Estimated by a model fitted to DFT

Formula; Symmetry; Case; Functional; Result
diamond cubic Si; Fd-3m; Pt on Si's site next to interstitial Co; ML-predicted HSE06; binding energy, neutral complex from neutral partners 1.24 eV
β-Ga2O3; -; Be_Ga-Sb_Ga complex; ML-estimated HSE06; charge-neutral pair binding energy 2.72 eV